Estimated by a model fitted to DFT

| formula | space group | system | functional | result |
|---|---|---|---|---|
| BN | - | interstitial Lu atom, q = +3, zinc-blende | ML-estimated r2SCAN | activation energy for migration 2.61 eV |
| α-Al2O3 | - | Ta_Al with a neighbouring V_Al in charge state -1 | ML-estimated r2SCAN | migration enthalpy 2.74 eV |
| HfO2 | Pca21 | interstitial Cu carrying total charge 0, polar orthorhombic | ML-predicted r2SCAN | activation energy for migration 1.18 eV |
| ZrO2 | P21/c | Zn_Zr–V_Zr pair with charge -6, monoclinic | surrogate HSE06 | migration barrier 2.32 eV |
| Si2N2O | Cmc21 | interstitial Mn, q = +1, orthorhombic | ML-predicted r2SCAN | activation energy for migration 0.34 eV |
| zinc-blende CdTe | - | +3 state of Hf atom at an interstitial site | ML-predicted r2SCAN | migration barrier 1.37 eV |
| AlN | P63mc | Mo migration by the interstitial mechanism, wurtzite, charge +1 | ML-estimated r2SCAN | long-range migration barrier 1.98 eV |
| 3C-SiC | - | In_C + V_C complex, q = -2 | ML-predicted r2SCAN | energy barrier for diffusion (excluding formation) 5.51 eV |
| zircon, ZrSiO4 | - | interstitial As atom [+5] | ML-HSE06 | rate-limiting migration barrier 1.41 eV |
| zinc-blende BAs | - | diffusing Ru interstitials, q = +1 | ML-estimated HSE06 | long-range migration barrier 1.99 eV |
| zinc-blende ZnS | - | Be_Zn with a neighbouring V_Zn [-2] | estimated HSE06 | migration barrier 1.54 eV |
| diamond | - | interstitial W atom [+2] | ML-estimated r2SCAN | diffusion barrier 3.51 eV |
| Ni | Fm-3m | Cl migration by the vacancy mechanism, fcc, on Ni's site, paired with a vacancy of Ni | surrogate r2SCAN | migration enthalpy 1.23 eV |
| α-quartz SiO2 | - | Be(i) in charge state 0 | surrogate r2SCAN | migration barrier 1.45 eV |
| TiO2 | - | As_int in the -1 charge state, rutile | ML-estimated r2SCAN | hopping barrier for long-range diffusion 0.92 eV |
| WSe2 | P63/mmc | interstitial F atom in the +1 charge state, bulk 2H | surrogate r2SCAN | diffusion barrier 1.32 eV |